Cu3PSe3S [Pmn21] by ML-DFT-r2SCAN -> electronic permittivity by r2SCAN 11.3
P4/nmm BiOI(001) on P63mc ZnO(10-10) by ML-r2SCAN+rVV10 with HSE06 band edges -> valence offset (film less substrate) -0.50 eV
Zn₂Be₉Te₉ [P3m1, No. 156] by ML-DFT-HSE06 -> predicted band gap 1.42 eV
LaCoPt [P6̄2m, No. 189], neutral La vacancy defect, La-rich by ML-DFT-r2SCAN -> formation energy 2.78 eV